Estimates, from a fitted model

Columns: ML-estimated ε_0; ML-estimated shear modulus G [GPa]
RbInS₂O₈: 6.7, 19.5
NdSe4Ta [I41/amd]: 20.0, 23.7
Ca₃In₂N₄ (calcium indium nitride): 18.0, 61
Co₂O₃ (cobalt oxide): 12.6, 113
Na₂BaGa₀.₁₅Ti₀.₈₅O₄ [Fm3̄m, #225]: 13.5, 36.7
YSrScO₄ (yttrium strontium scandium oxide): 18.8, 76
Cd2FeMoO6: 24.6, 42.9
Y0.8Lu0.2PO4: 8.0, 63
LaBaClO₂: 19.4, 31.5
MgHfO₃ (magnesium hafnium oxide): 16.1, 100
Bi₄O₁₄V₂Zn₃: 20.7, 28.9
Ga₂CuO₄ (gallium copper oxide): 10.9, 70
CaNb₄O₁₁ (calcium niobium oxide): 40.7, 50
TaRuLuO6: 23.2, 74
Ho₁.₆Gd₀.₄FeCoO₆: 20.1, 84
Pr₂MnZnO₆ (praseodymium manganese zinc oxide): 22.5, 66